Surrogate-model predictions

Q: What does ML-HSE06 give for the 1NN complex of substitutional C on the S site with one Zn atom in place of a host Mo atom in bulk 2H-MoS2?
A: The binding energy with the Fermi level at mid-gap is 0.54 eV.